Approximate values from a learned model for known or invented materials (not simulated directly).

- CdLiHfN in Cmcm, no. 63, neutral missing cadmium atom (VCd), cadmium chemical potential at its upper limit: ML-r²SCAN E$_{form}$ 1.06 eV